{"formula": "ScLuGd3SbO10", "sg": "R3, No. 146", "case": "oxygen vacancy", "xc": "ML-r²SCAN with HSE06 band edges", "remark": "further charges may be stable", "transition level ε(0/+) measured from the VBM [eV]": 2.90}